Estimates for ideal, clean interfaces

Formula, Method, Remark, Work of separation [J/m²]
I4/mmm In(110) on I4/mmm NbPd3(101), estimated r2SCAN+rVV10, -, 3.1
Pnma ZrGe(110) on Fm-3m Rb2Se(110), estimated r2SCAN+rVV10, this method failed a lab check: work of separation, 1.1
orthorhombic BaSiO₃(001) with a tetragonal NbAs(001) overlayer, estimated r2SCAN+rVV10, this method failed a lab check: work of separation, 1
monoclinic TiS₃(10-1) with a cubic HfMo₂(111) overlayer, estimated r2SCAN+rVV10, this method failed a lab check: work of separation, 4
P213 PtAl(111) on I4/mmm Y2BiO2(101), estimated r2SCAN+rVV10, -, 2
I4/mmm In(110) on P21/m Nb2Se3(10-1), estimated r2SCAN+rVV10, -, 0.7
cubic GaN(110) with a cubic PaAs(100) overlayer, estimated r2SCAN+rVV10, this method failed a lab check: work of separation, 1.7
tetragonal IrO₂(100) with a hexagonal Zn(0001) overlayer, estimated r2SCAN+rVV10, -, 2.3
P63/mmc Hf(0001) on Pa-3 FeS2(100), estimated r2SCAN+rVV10, this method failed a lab check: work of separation, 3.3
orthorhombic SrZrO₃(001) with a cubic BaSnO₃(110) overlayer, estimated r2SCAN+rVV10, -, 3.3
cubic ScNiBi(100) with a cubic TiN(100) overlayer, estimated r2SCAN+rVV10, this method failed a lab check: work of separation, 1.7
cubic Au(100) with a cubic AuZn(110) overlayer, estimated r2SCAN+rVV10, -, 2.4
Pm-3m HfRu(100) on Fm-3m Co2FeGa(100), estimated r2SCAN+rVV10, -, 4.7
monoclinic Ba₂TiO₄(010) with an orthorhombic Zn₂SnO₄(101) [spinel (111)] overlayer, estimated r2SCAN+rVV10, -, 1.8
cubic Na₂Se(111) with a tetragonal V₅Si₃(110) overlayer, estimated r2SCAN+rVV10, this method failed a lab check: work of separation, 0.8
hexagonal La(0001) with an orthorhombic ZrGe₂(001) overlayer, estimated r2SCAN+rVV10, -, 2.5
cubic AlP(110) with a cubic AuZn(111) overlayer, estimated r2SCAN+rVV10, this method failed a lab check: work of separation, 1.4
orthorhombic YGe(111) with a cubic YPt₂(110) overlayer, estimated r2SCAN+rVV10, -, 2.7
cubic Al(100) with an orthorhombic Cu₂GeTe₃(010) overlayer, estimated r2SCAN+rVV10, -, 1
trigonal CaMg₂Sb₂(0001) with a cubic LiTl(111) overlayer, estimated r2SCAN+rVV10, this method failed a lab check: work of separation, 1.1
trigonal Ni₂In₃(01-11) with a cubic Cu(111) overlayer, estimated r2SCAN+rVV10, -, 2.4
TiO₂(110) [P4₂/mnm] with a cubic ZnSe₂(110) overlayer, estimated r2SCAN+rVV10, -, 0.9
hexagonal ZnO(10-10) with a hexagonal Pt₂Ge(10-11) overlayer, estimated r2SCAN+rVV10, this method failed a lab check: work of separation, 1.7
cubic Si(100) with a hexagonal LiPd(10-10) overlayer, estimated r2SCAN+rVV10, this method failed a lab check: work of separation, 3.1